Machine-learning estimates, not calculations

At the surrogate hybrid DFT (HSE06) level, a lithium–silicon defect pair (Liᵢ–Si_O) in monoclinic HfO₂ (remark: shallow levels aren't counted) shows an ε(5+/3+) − Ev of 2.49 eV.
At the ML-hybrid DFT (HSE06) level, a nitrogen–chlorine defect pair (Nᵢ–Clᵢ) in 4H-SiC (remark: shallow levels aren't counted) shows an ε(0/2−) − Ev of 3.13 eV.